Estimates for ideal, clean interfaces

Compound, Method, Remark, Result
NbAu2(10-11) grown on Al(111), surrogate r2SCAN+rVV10, -, work of separation per unit area 2.9 J/m^2
interface between Zn(0001) and Mo-terminated rhombohedral MoB2-type MoB2(0001), surrogate r2SCAN+rVV10, "this method has passed no lab check, and failed one on pairs that react", interface separation energy 3.3 J/m^2
P21/m ZrTe3(10-1) on Pm-3m NiAl(110), surrogate r2SCAN+rVV10, -, work of separation per unit area 1.2 J/m^2
Pnma GeS(001) on Pbcn MgTe2O5(001), surrogate r2SCAN+rVV10, -, work of separation per unit area 0.3 J/m^2